Estimates from a network trained on simulations for materials that may not exist (not first-principles results):

| Compound | Space group | Theory | Result |
|---|---|---|---|
| Ge₁₂H₁₂N₂O₇ | P2₁2₁2, orthorhombic | ML-r2SCAN+rVV10 shifted to the HSE06 gap | V_d 16.8 |
| Ca₂RhIrGe₂ (calcium rhodium iridium germanide) | Ibam, orthorhombic | ML-r2SCAN meta-GGA | lowest plasmon energy ħω_pl 14.5 eV |